Estimates for ideal, clean interfaces

When hcp Os (10-11) deposited on orthorhombic OsP2 (001) is calculated with surrogate r2SCAN+rVV10 (remark: this method failed a lab check: work of separation), the work of separation is 4.5 J/m². We ran surrogate r2SCAN+rVV10 on rhombohedral Bi3Se4 (0001) deposited on tetragonal Ta2Ni (101) and found that its work of separation is 3.2 J/m². We ran surrogate r2SCAN+rVV10 on rock-salt HgPo (100) deposited on cubic BP (100) (remark: this method failed a lab check: work of separation) and found that its work of separation is 1.9 J/m². We ran surrogate r2SCAN+rVV10 on Cmcm ScSi(001) on P42/mnm Bi2MgO6(100) (remark: this method failed a lab check: work of separation) and found that its work of separation is 4.9 J/m². When R-3m Ti8C5(0001) on R-3m Ca2Pt3O8(0001) is calculated with surrogate r2SCAN+rVV10 (remark: this method failed a lab check: work of separation), the work of separation is 6.3 J/m². We ran surrogate r2SCAN+rVV10 on bcc Nb (100) deposited on tetragonal TiAl3 (112) and found that its work of separation is 3.4 J/m². When I4/mcm Hf2Si(001) on Fm-3m Al(100) is calculated with surrogate r2SCAN+rVV10, the work of separation is 3.7 J/m². When tetragonal FePt (101) deposited on trigonal Sm2O2S (01-11) is calculated with surrogate r2SCAN+rVV10 (remark: this method failed a lab check: work of separation), the work of separation is 1.5 J/m². We ran surrogate r2SCAN+rVV10 on orthorhombic Ag3Sn (021) deposited on fcc Pt (110) and found that its work of separation is 3.3 J/m². We ran surrogate r2SCAN+rVV10 on Fd-3m HfW2(100) on Fm-3m SrO(100) (remark: this method failed a lab check: work of separation) and found that its work of separation is 1.9 J/m². When an Al (001) coating on CrB-type NbB (111) is calculated with surrogate r2SCAN+rVV10 (remark: this method has passed no lab check, and failed one on pairs that react), the work of separation is 3.5 J/m². When cubic LaCd (111) deposited on cubic ZrIr3 (110) is calculated with surrogate r2SCAN+rVV10, the work of separation is 4 J/m². We ran surrogate r2SCAN+rVV10 on a Sb (0001) coating on rock salt-type TiC (110) (remark: this method has passed no lab check, and failed one on pairs that react) and found that its work of separation is 1.6 J/m². We ran surrogate r2SCAN+rVV10 on cubic LaRh2 (111) deposited on TiO2 (101) (P42/mnm) (remark: this method failed a lab check: work of separation) and found that its work of separation is 2 J/m². We ran surrogate r2SCAN+rVV10 on Fm-3m TiN(100) on Pm-3m SrMnO3(110) (remark: this method failed a lab check: work of separation) and found that its work of separation is 2.1 J/m². When D8m V5Si3 (100) deposited on MoSi2-type TaNi2 (001) is calculated with surrogate r2SCAN+rVV10, the work of separation is 4.6 J/m². When orthorhombic AuSn4 (010) deposited on orthorhombic V3B4 (110) is calculated with surrogate r2SCAN+rVV10, the work of separation is 2 J/m². We ran surrogate r2SCAN+rVV10 on orthorhombic Ru5Si3 (010) deposited on β-NaN3 (11-20) (remark: this method failed a lab check: work of separation) and found that its work of separation is 0.8 J/m². When cubic InP (110) deposited on tetragonal AgAlSe2 (101) is calculated with surrogate r2SCAN+rVV10, the work of separation is 0.5 J/m². We ran surrogate r2SCAN+rVV10 on fcc Rh (111) deposited on 413 MAX phase AlTi4N3 (0001) and found that its work of separation is 6.3 J/m². When hexagonal LaZn5 (0001) deposited on cubic LaCd (111) is calculated with surrogate r2SCAN+rVV10, the work of separation is 2.7 J/m². When cubic Ir (100) deposited on cubic Ba3SnO (100) is calculated with surrogate r2SCAN+rVV10, the work of separation is 3.1 J/m². We ran surrogate r2SCAN+rVV10 on monoclinic Pt3Si (10-1) deposited on cubic YMg (100) and found that its work of separation is 4.3 J/m². We ran surrogate r2SCAN+rVV10 on a Zr (0001) coating on B-type pentoxide-type Ta2O5 (110) (remark: this method failed a lab check: a work of adhesion's change between two substrates) and found that its work of separation is 2.5 J/m².